Estimated by a model fitted to DFT

{"formula": "SrHg (100) [Pm-3m] on a KCl (100) [Fm-3m] substrate", "xc": "ML-predicted r²SCAN+rVV10", "remark": "this method failed a lab check: work of separation", "work of separation [J/m²]": 0.21}
{"formula": "GaGeTe (0001) [R-3m] on an Ag2BaSnS4 (010) [I222] substrate", "xc": "ML-predicted r²SCAN+rVV10", "work of separation [J/m²]": 0.27}
{"formula": "CoB (210) [Pnma] on a Bi2In4S9 (100) [P21/m] substrate", "xc": "ML-predicted r²SCAN+rVV10", "remark": "this method failed a lab check: work of separation", "work of separation [J/m²]": 0.96}
{"formula": "F-43m NiMnSb(110) on Fm-3m Ag(111)", "xc": "ML-predicted r²SCAN+rVV10", "work of separation [J/m²]": 1.89}